Surrogate-model predictions

Within ML-r2SCAN+rVV10, loellingite FeAs2(010) on top of defect chalcopyrite ZnAl2Se4(100) is found to have an interfacial work of separation of 0.4 J/m².
Within ML-r2SCAN+rVV10, L12 ScRh3(110) on top of orthorhombic CsPbBr3(010) (remark: this method failed a lab check: work of separation) is found to have an interfacial work of separation of 1.8 J/m².
Within ML-r2SCAN+rVV10, hcp Os(0001) on top of rhombohedral SnSb2Te4(0001) (remark: this method failed a lab check: work of separation) is found to have an interfacial work of separation of 1.9 J/m².
Within ML-r2SCAN+rVV10, α-Ga(111) on top of cubic MgPd(100) is found to have an interfacial work of separation of 3 J/m².
Pm-3m RuAl(100) on Pm-3m NiAl(110) was studied in ML-r2SCAN+rVV10, where its interfacial work of separation equals 4.5 J/m².
hexagonal LaCu2(0001) on top of A15 Nb3Au(100) was studied in ML-r2SCAN+rVV10, where its interfacial work of separation equals 3.6 J/m².
Im-3m Ta(100) on Pm-3m HoMg(100) was studied in ML-r2SCAN+rVV10, where its interfacial work of separation equals 2.9 J/m².
Within ML-r2SCAN+rVV10, hexagonal TiB2(0001) on top of trigonal MgCl2(0001) (remark: this method failed a lab check: work of separation) is found to have an interfacial work of separation of 0.3 J/m².